Task: estimate the ML-HSE06 + SOC result for the aluminum antimonide/In0.0625Al0.625Ga0.3125Sb heterojunction on a (110) GaSb substrate (remark: this method failed a lab check).
Answer: electron barrier from the first layer into the second -0.01 eV

Q: What does ML-r2SCAN+rVV10 give for NiY6Te2 (P-62m)?
A: The shear modulus is 34.4 GPa.

Q: What does ML-r2SCAN with HSE06 band edges give for CrSi on SiGe(110) (remark: this method failed a lab check)?
A: The electron barrier is 0.66 eV.

Q: What does ML-DFT (r2SCAN) give for a (010) slab of BiLi2S3 (P-1)?
A: The ionization energy is 5.56 eV.

Task: estimate the ML-r2SCAN+rVV10 with HSE06 band edges result for a substitutional Pb impurity at the Bi site in Bi2AgSe3Cl (P21/m) (remark: further charges may be stable).
Answer: transition level above valence band (0/-1) 0.00 eV

Task: estimate the ML-r2SCAN with hybrid band edges result for the amorphous Ta0.9Zr0.1S2.45/gallium phosphide interface (remark: a learned potential made the glass; this method failed a lab check).
Answer: electron barrier 0.52 eV

Task: estimate the ML-DFT (r2SCAN) result for Rh3Ga15GdCa3 (Immm).
Answer: formation energy -0.59 eV per atom

Q: What does ML-DD-RSH-CAM give for a substitutional Cr impurity at the Zn site in ZnSr2O3 (Pnma) (remark: further charges may be stable)?
A: The transition level above valence band (0/-1) is 5.33 eV.

Task: estimate the ML-DFT (r2SCAN) result for Na4Si8W9Au3 (P321).
Answer: formation energy -0.15 eV per atom

Q: What does ML-r2SCAN+U give for Rb2YI5·H2O (Pnma)?
A: The shear modulus is 5.3 GPa.

Q: What does ML-r2SCAN+rVV10 give for amorphous Si39Te12Sn16Se33 (remark: a learned potential made the glass)?
A: The density is 4.17 g/cm³.

Q: What does ML-r2SCAN with HSE06 band edges give for the TaIr3/4H-SiC(000-1) interface (remark: this method failed a lab check)?
A: The electron barrier is 1.08 eV.

Task: estimate the ML-DFT (r2SCAN) result for a (111) slab of TaLaMg2O6 (C2/m) (from the bulk band edges).
Answer: ionization energy 6.61 eV

Q: What does ML-DFT (r2SCAN) give for the (201) surface of Zr6PtIn (Pm-3)?
A: The work function is 3.75 eV.

Task: estimate the ML-r2SCAN with HSE06's shift result for amorphous Ca44B25Si18Mo13 oxide (remark: a learned potential made the glass; this method failed a lab check).
Answer: estimated Tauc gap 4.46 eV

Task: estimate the ML-RPBE result for a (001) slab of Cd2BeSi3As6 (C2).
Answer: adsorption energy of C by RPBE 3.51 eV

Task: estimate the ML-DFT (r2SCAN) result for InBiO3 (Pcca).
Answer: formation energy -1.54 eV per atom

Q: What does ML-DFT (r2SCAN) give for ZnTi2ZrC (P4/mmm)?
A: The phonon-limited resistivity at 300 K is 41.6 μΩ cm.

Task: estimate the ML-DFT (r2SCAN) result for a (0001) slab of InPd2Mg2 (R-3m).
Answer: work function 3.40 eV

Q: What does ML-r2SCAN with HSE06's shift give for melt-quenched amorphous Hf0.46B0.2Si0.18Al0.16O1.82 (remark: a learned potential made the glass; this method failed a lab check)?
A: The estimated Tauc gap is 5.89 eV.

Task: estimate the ML-DFT (r2SCAN) result for a (010) slab of V3Nb2Be3Si2N10 (Cc).
Answer: ionization energy 3.90 eV

Task: estimate the ML-DFT (r2SCAN) result for a (100) slab of Ni12Ga17 (I-43m).
Answer: work function 4.50 eV

Q: What does ML-RPBE give for a (130) slab of CuLuSrO3 (Cmcm)?
A: The adsorption energy of CO by RPBE is -0.65 eV.

Q: What does ML-DFT (r2SCAN) give for Ba2PdP2O8 (C2/m)?
A: The static dielectric constant is 6.8.

Task: estimate the ML-DFT (r2SCAN) result for a (001) slab of Co6OZn (I41/amd).
Answer: surface energy 1.46 J/m²

Q: What does ML-DFT (r2SCAN) give for amorphous Fe81Co9P10 (remark: a learned potential made the glass; the modulus is about 15% above a fully relaxed glass's)?
A: The Young's modulus is 147 GPa.

Q: What does ML-DFT (r2SCAN) give for melt-quenched amorphous Si0.55Y0.32Ba0.13OxNy (N/(N+O) = 0.29) (remark: a learned potential made the glass)?
A: The estimated gap with tail states is 3.43 eV.

Q: What does ML-DFT (r2SCAN) give for amorphous S82Ti18 oxide (remark: a learned potential made the glass)?
A: The static dielectric constant is 8.8.

Q: What does ML-r2SCAN+rVV10 give for a (010) slab of BiNp5Se5 (C2/m)?
A: The surface energy is 0.70 J/m².

Task: estimate the ML-DFT (r2SCAN) result for Re3Ag on top of amorphous zirconia (remark: a learned potential made the glass).
Answer: unrelaxed work of separation 1.13 J/m²

Q: What does ML-DFT (r2SCAN) give for melt-quenched amorphous Ga0.75Ta0.25O1.75 (remark: a learned potential made the glass)?
A: The formation energy is -2.48 eV/atom.

Q: What does ML-r2SCAN+rVV10 with HSE06 band edges give for titanium aluminide (101) on B-type pentoxide-type niobium pentoxide (111)?
A: The electron barrier is 0.26 eV.